Estimates for ideal, clean interfaces

## YSe (100) on As2Te3 (100)
estimated r2SCAN+rVV10 results
remark: this method failed a lab check: work of separation
work per unit area to separate the interface into two free surfaces: 0.53 J/m2

## I4/m Ti5Te4(110) on P4/nmm SrHCl(001)
estimated r2SCAN+rVV10 results
remark: this method failed a lab check: work of separation
work per unit area to separate the interface into two free surfaces: 0.19 J/m2

## Ir (100) on Pt2Te3 (0001)
estimated r2SCAN+rVV10 results
work per unit area to separate the interface into two free surfaces: 2.41 J/m2

## Sc (0001) on a TaC (110) substrate
estimated r2SCAN+rVV10 results
remark: this method has passed no lab check, and failed one on pairs that react
reversible work per unit area to separate the interface into two free surfaces: 5.03 J/m2

## K2Te (110) on CaZrO3 (010)
estimated r2SCAN+rVV10 results
work per unit area to separate the interface into two free surfaces: 0.5 J/m2

## Ti5Si3 (10-11) on SnS (100)
estimated r2SCAN+rVV10 results
remark: this method failed a lab check: work of separation
work per unit area to separate the interface into two free surfaces: 2.17 J/m2

## PdTe (0001) on GaAs (111)A
estimated r2SCAN+rVV10 results
remark: this method failed a lab check: work of separation
work per unit area to separate the interface into two free surfaces: 1.63 J/m2

## PtIn2 (111) on BaS3 (101)
estimated r2SCAN+rVV10 results
remark: this method failed a lab check: work of separation
work per unit area to separate the interface into two free surfaces: 0.76 J/m2

## Co2MnAl (100) on PdSe2 (001)
estimated r2SCAN+rVV10 results
remark: this method failed a lab check: work of separation
work per unit area to separate the interface into two free surfaces: 2.22 J/m2

## Au (100) on HfSi2 (021)
estimated r2SCAN+rVV10 results
work per unit area to separate the interface into two free surfaces: 2.71 J/m2

## I41md NbAs(001) on Pnma ScAlO3(100)
estimated r2SCAN+rVV10 results
remark: this method failed a lab check: work of separation
work per unit area to separate the interface into two free surfaces: 2.24 J/m2

## Fm-3m Au(100) on I4/mmm NbPd3(112)
estimated r2SCAN+rVV10 results
work per unit area to separate the interface into two free surfaces: 3.16 J/m2

## Pb (100) on YNi2 (100)
estimated r2SCAN+rVV10 results
work per unit area to separate the interface into two free surfaces: 2.17 J/m2

## V3Sb (100) on CdZnTe2 (100) [zincblende (110)]
estimated r2SCAN+rVV10 results
remark: this method failed a lab check: work of separation
work per unit area to separate the interface into two free surfaces: 1.66 J/m2

## TbZn (100) on W2C (010)
estimated r2SCAN+rVV10 results
work per unit area to separate the interface into two free surfaces: 4.16 J/m2

## YGa2 (10-11) on Pt2Ge (10-11)
estimated r2SCAN+rVV10 results
work per unit area to separate the interface into two free surfaces: 3.01 J/m2

## Rh (110) on LaInO3 (110)
estimated r2SCAN+rVV10 results
remark: this method failed a lab check: work of separation
work per unit area to separate the interface into two free surfaces: 1.95 J/m2

## Ca (111) on a Nb2C (01−12) substrate
estimated r2SCAN+rVV10 results
remark: this method has passed no lab check, and failed one on pairs that react
reversible work per unit area to separate the interface into two free surfaces: 2.04 J/m2

## NaMgAs (001) on RbNdS2 (10-14)
estimated r2SCAN+rVV10 results
work per unit area to separate the interface into two free surfaces: 0.68 J/m2

## AcH2 (110) on zinc-blende BN (110)
estimated r2SCAN+rVV10 results
remark: this method failed a lab check: work of separation
work per unit area to separate the interface into two free surfaces: 1.11 J/m2

## Pd (111) on rhombohedral MoS2 (0001)
estimated r2SCAN+rVV10 results
remark: this method failed a lab check: work of separation
work per unit area to separate the interface into two free surfaces: 1.48 J/m2

## LaS (100) on InAs (110)
estimated r2SCAN+rVV10 results
remark: this method failed a lab check: work of separation
work per unit area to separate the interface into two free surfaces: 1.13 J/m2

## Tc (0001) on IrF3 (01-12)
estimated r2SCAN+rVV10 results
remark: this method failed a lab check: work of separation
work per unit area to separate the interface into two free surfaces: 2.3 J/m2

## Hf2Te (100) on RuAl (110)
estimated r2SCAN+rVV10 results
work per unit area to separate the interface into two free surfaces: 2.76 J/m2

## Ti5Si3 (10-11) on Pd3S (001)
estimated r2SCAN+rVV10 results
work per unit area to separate the interface into two free surfaces: 4.36 J/m2

## Pnnm CrB4(101) on Fm-3m YN(100)
estimated r2SCAN+rVV10 results
remark: this method failed a lab check: work of separation
work per unit area to separate the interface into two free surfaces: 1.66 J/m2

## Nb3Sn (100) on CoSn (10-10)
estimated r2SCAN+rVV10 results
work per unit area to separate the interface into two free surfaces: 3.61 J/m2

## Fm-3m Co2FeSi(110) on Pnma MoO3(100)
estimated r2SCAN+rVV10 results
remark: this method failed a lab check: work of separation
work per unit area to separate the interface into two free surfaces: 1.76 J/m2

## LaZn5 (0001) on V5Si3 (110)
estimated r2SCAN+rVV10 results
work per unit area to separate the interface into two free surfaces: 3.38 J/m2

## NiSi2 (110) on Co2MnSi (110)
estimated r2SCAN+rVV10 results
work per unit area to separate the interface into two free surfaces: 4.03 J/m2

## YCu5 (0001) on SiC (110) (F-43m)
estimated r2SCAN+rVV10 results
remark: this method failed a lab check: work of separation
work per unit area to separate the interface into two free surfaces: 3.29 J/m2

## LaMg3 (111) on Al (100)
estimated r2SCAN+rVV10 results
work per unit area to separate the interface into two free surfaces: 2.03 J/m2